Machine-learning estimates, not calculations

surrogate r²SCAN+rVV10 run on film of tetragonal SmSF(001) on tetragonal AgIn₅Se₈(001) finished: work of separation = 0.29 J/m²
surrogate r²SCAN+rVV10 run on P4/mmm TiAlN2(001) [rock salt (100)] on Pnma YF3(010) (remark: this method failed a lab check: work of separation) finished: work of separation = 0.98 J/m²
surrogate r²SCAN+rVV10 run on Fm-3m TbTe(100) on R-3m Ca2AsI(10-14) (remark: this method failed a lab check: work of separation) finished: work of separation = 0.84 J/m²
surrogate r²SCAN+rVV10 run on film of antifluorite Ir₂P(100) on monoclinic HfTe₃(001) finished: work of separation = 2.11 J/m²
surrogate r²SCAN+rVV10 run on film of M-LiTa₃O₈(110) on tetragonal TbPO₄(110) finished: work of separation = 0.71 J/m²
surrogate r²SCAN+rVV10 run on Sc(0001) on Al-ended AlB2(0001) (aluminium diboride structure) (remark: this method has passed no lab check, and failed one on pairs that react) finished: work of separation = 3.15 J/m²
surrogate r²SCAN+rVV10 run on InTaO₄(010)/Sr(001) interface (remark: this method failed a lab check: a work of adhesion's change between two substrates) finished: work of separation = 2.23 J/m²
surrogate r²SCAN+rVV10 run on film of hexagonal Be(0001) on rock-salt NbN(100) finished: work of separation = 2.2 J/m²
surrogate r²SCAN+rVV10 run on film of MAX-phase Ti₂GaN(0001) on trigonal Sb₂Te(0001) finished: work of separation = 2.21 J/m²
surrogate r²SCAN+rVV10 run on P4/nmm AgLaOS(102) on P-3m1 BaMg2Bi2(0001) finished: work of separation = 0.99 J/m²
surrogate r²SCAN+rVV10 run on film of tetragonal CuAl₂(211) on cubic CdSe(110) (remark: this method failed a lab check: work of separation) finished: work of separation = 0.9 J/m²
surrogate r²SCAN+rVV10 run on film of cubic V₃Si(100) on face-centered cubic Au(110) finished: work of separation = 3.54 J/m²
surrogate r²SCAN+rVV10 run on film of anticotunnite Cs₂S(100) on defect chalcopyrite ZnAl₂Se₄(100) finished: work of separation = 0.29 J/m²
surrogate r²SCAN+rVV10 run on Pm-3m Ba3SnO(100) on I-42d SiO2(001) (remark: this method failed a lab check: work of separation) finished: work of separation = 2.19 J/m²
surrogate r²SCAN+rVV10 run on MoN-terminated MoN(11−20)/Ag(001) interface (remark: this method has passed no lab check, and failed one on pairs that react) finished: work of separation = 2.24 J/m²
surrogate r²SCAN+rVV10 run on film of tetragonal HfH₂(101) on NaCl-type HgPo(110) finished: work of separation = 1.68 J/m²
surrogate r²SCAN+rVV10 run on film of body-centered cubic Nb(100) on cubic AgSbF₆(100) (remark: this method failed a lab check: work of separation) finished: work of separation = 4.69 J/m²
surrogate r²SCAN+rVV10 run on film of 3C-Ag(110) on B3 BeTe(111)B (remark: this method failed a lab check: work of separation) finished: work of separation = 1.03 J/m²
surrogate r²SCAN+rVV10 run on film of cubic Mo₃Ge(111) on tetragonal RbAlF₄(100) (remark: this method failed a lab check: work of separation) finished: work of separation = 0.72 J/m²
surrogate r²SCAN+rVV10 run on Ti-terminated Ti₂AlN(0001)/V(110) interface (remark: this method has passed no lab check, and failed one on pairs that react) finished: work of separation = 5.11 J/m²
surrogate r²SCAN+rVV10 run on film of trigonal Sc₂C(0001) on tetragonal BaTiO₃(210) (remark: this method failed a lab check: work of separation) finished: work of separation = 2.57 J/m²
surrogate r²SCAN+rVV10 run on film of L12 VRh₃(100) on hexagonal Ta₂AlC(0001) finished: work of separation = 6.23 J/m²
surrogate r²SCAN+rVV10 run on Fm-3m LiI(110) on C2/m Zn2V2O7(110) finished: work of separation = 0.57 J/m²
surrogate r²SCAN+rVV10 run on film of hexagonal V₂AlC(0001) on trigonal Co₂AlSi₂(0001) finished: work of separation = 4.51 J/m²
surrogate r²SCAN+rVV10 run on BaSO₄(100)/Ba(110) interface (remark: this method failed a lab check: a work of adhesion's change between two substrates) finished: work of separation = 0.9 J/m²
surrogate r²SCAN+rVV10 run on film of 3C-Ag(110) on tetragonal AlInAs₂(100) [zincblende (110)] (remark: this method failed a lab check: work of separation) finished: work of separation = 1.22 J/m²
surrogate r²SCAN+rVV10 run on C2/m NbTe2(10-1) on P4/mmm NbIr(101) finished: work of separation = 1.6 J/m²
surrogate r²SCAN+rVV10 run on film of cubic Ir(111) on cubic ZrMo₂(111) finished: work of separation = 6.24 J/m²
surrogate r²SCAN+rVV10 run on film of cubic LaSn₃(111) on CsCl-type TiTc(111) finished: work of separation = 3.02 J/m²
surrogate r²SCAN+rVV10 run on Fd-3m LiZn(111) on P63/mmc WSe2(0001) (remark: this method failed a lab check: work of separation) finished: work of separation = 0.62 J/m²
surrogate r²SCAN+rVV10 run on film of cubic BaSnO₃(110) on cubic GaSb(110) finished: work of separation = 1.37 J/m²
surrogate r²SCAN+rVV10 run on film of monoclinic Ta₆S(001) on orthorhombic Pd₃S(001) finished: work of separation = 4.65 J/m²